Properties predicted by machine learning for possibly hypothetical materials (not first-principles results).

crystal	symmetry	case	method	remark	transition level above valence band (+1/0) [eV]
ScTaO₄	Pnc2, No. 30	vanadium-for-Sc substitution	ML-r²SCAN with HSE06 band edges	further charges may be stable	2.8